Estimates for ideal, clean interfaces

{"compound": "Nb3Ge(111) [Pm-3n]/Pd4S(001) [P-421c]", "method": "estimated r2SCAN+rVV10", "work of separation per unit area [J/m2]": 4.66}
{"compound": "Pm-3m TiRe(100) on P63/mmc Lu(0001)", "method": "estimated r2SCAN+rVV10", "work of separation per unit area [J/m2]": 4.73}
{"compound": "Im-3m V(100) on P63/mmc LiO(10-12)", "method": "estimated r2SCAN+rVV10", "remark": "this method failed a lab check: work of separation", "work of separation per unit area [J/m2]": 7.97}
{"compound": "TiGa3(112) [I4/mmm]/Pd2Ge(10-10) [P-62m]", "method": "estimated r2SCAN+rVV10", "work of separation per unit area [J/m2]": 2.74}
{"compound": "Cu2GeTe3(010) [Imm2]/CuInSe2(110) [I-42d]", "method": "estimated r2SCAN+rVV10", "remark": "this method failed a lab check: work of separation", "work of separation per unit area [J/m2]": 0.96}
{"compound": "Cu3Au(110) [Pm-3m]/Cr5B3(001) [I4/mcm]", "method": "estimated r2SCAN+rVV10", "work of separation per unit area [J/m2]": 4.04}
{"compound": "Na(110)/YSi(010) stack", "method": "estimated r2SCAN+rVV10", "remark": "this method has passed no lab check, and failed one on pairs that react", "interface separation energy [J/m2]": 0.68}
{"compound": "Pd(111) [Fm-3m]/TaIrTe4(001) [Pmn21]", "method": "estimated r2SCAN+rVV10", "work of separation per unit area [J/m2]": 1.77}
{"compound": "Pm-3m YPd3(100) on Fm-3m SrS(100)", "method": "estimated r2SCAN+rVV10", "remark": "this method failed a lab check: work of separation", "work of separation per unit area [J/m2]": 1.61}
{"compound": "Li(100) [Im-3m]/NaN3(01-12) [R-3m]", "method": "estimated r2SCAN+rVV10", "remark": "this method failed a lab check: work of separation", "work of separation per unit area [J/m2]": 0.61}
{"compound": "MgB2(0001) [P6/mmm]/6H SiC(0001)B", "method": "estimated r2SCAN+rVV10", "remark": "this method failed a lab check: work of separation", "work of separation per unit area [J/m2]": 4.19}
{"compound": "Al(100) [Fm-3m]/Sc4C3(110) [I-43d]", "method": "estimated r2SCAN+rVV10", "remark": "this method failed a lab check: work of separation", "work of separation per unit area [J/m2]": 2.12}